SrScFe2 in Pbam by ML-r²SCAN -> ε″ (interband, 0.5 eV) 37.6
Ti<sub>11</sub>Nb<sub>4</sub>B<sub>20</sub> in Immm, no. 71 by ML-r²SCAN -> ε″ (interband, 0.5 eV) 52
Y<sub>2</sub>CuAg in Amm2, no. 38 by ML-r²SCAN -> ε″ (interband, 0.5 eV) 77
La<sub>3</sub>Hf<sub>2</sub>FeCu<sub>9</sub>P<sub>2</sub> in Cm, no. 8 by ML-r²SCAN -> ε″ (interband, 0.5 eV) 63
La<sub>3</sub>Sb<sub>2</sub>Se in Fddd, no. 70 by ML-r²SCAN+rVV10 -> ε″ (interband, 0.5 eV) 2.18
Zr<sub>2</sub>IrAl<sub>8</sub> in P4/mmm, no. 123 by ML-r²SCAN -> ε″ (interband, 0.5 eV) 47
Mg<sub>4</sub>ScCo in P31m, no. 157 by ML-r²SCAN -> ε″ (interband, 0.5 eV) 89
IrCr<sub>5</sub> in F-43m, no. 216 by ML-r²SCAN -> ε″ (interband, 0.5 eV) 69
Mg<sub>3</sub>NiAl<sub>3</sub>Si<sub>2</sub> in P-6, no. 174 by ML-r²SCAN -> ε″ (interband, 0.5 eV) 14.6
Ta<sub>2</sub>FeNi in Amm2, no. 38 by ML-r²SCAN -> ε″ (interband, 0.5 eV) 73
CaRh<sub>2</sub>Hf<sub>3</sub> in P6/mmm, no. 191 by ML-r²SCAN -> ε″ (interband, 0.5 eV) 61
La<sub>3</sub>Pt<sub>5</sub>Si in Imma, no. 74 by ML-r²SCAN -> ε″ (interband, 0.5 eV) 65
Ba<sub>2</sub>SrAl<sub>2</sub>Au<sub>4</sub> in Fmm2, no. 42 by ML-r²SCAN -> ε″ (interband, 0.5 eV) 62
TiCu<sub>3</sub>Ga<sub>6</sub> in P3m1, no. 156 by ML-r²SCAN -> ε″ (interband, 0.5 eV) 60
Ba<sub>2</sub>Pd<sub>2</sub>Ga in Immm, no. 71 by ML-r²SCAN -> ε″ (interband, 0.5 eV) 47
MgYPt<sub>2</sub>Cu in I-4m2, no. 119 by ML-r²SCAN -> ε″ (interband, 0.5 eV) 58
MgPGe in Pnma by ML-r²SCAN -> ε″ (interband, 0.5 eV) 4.8
La<sub>8</sub>Ge<sub>3</sub>Te<sub>6</sub>Se in R-3m, no. 166 by ML-r²SCAN+rVV10 -> ε″ (interband, 0.5 eV) 12.3
Ni2VCu in Pnma by ML-r²SCAN -> ε″ (interband, 0.5 eV) 64
Sc9Co4Ga2Si in P4/mmm by ML-r²SCAN -> ε″ (interband, 0.5 eV) 39.9
YLa3As4 in Cmmm by ML-r²SCAN -> ε″ (interband, 0.5 eV) 7.6
divanadium carbide (V<sub>2</sub>C) in P6<sub>3</sub>/mmc, no. 194 by ML-r²SCAN -> ε″ (interband, 0.5 eV) 59
Ba<sub>2</sub>PdAs<sub>2</sub> in Cmcm, no. 63 by ML-r²SCAN+rVV10 -> ε″ (interband, 0.5 eV) 7.7
Zr<sub>4</sub>Fe<sub>3</sub>CoIr<sub>3</sub>Ru in R-3m, no. 166 by ML-r²SCAN -> ε″ (interband, 0.5 eV) 65